Calculated results with some random noise added

[approximate HSE06] monoclinic HfO2, F on O's site next to S on O's site (remark: F_O–S_O(+5) may not be converged; a level of F_O–S_O may be missing): energy lowering upon pairing, F_O(+1) + S_O(+4) → F_O–S_O(+5) = -0.37 eV